Values estimated by a neural network for known or invented materials (not calculations).

ML-r2SCAN run on Fe₂NiZnN [P4/mmm] finished: mass per unit volume = 7.76 g/cm³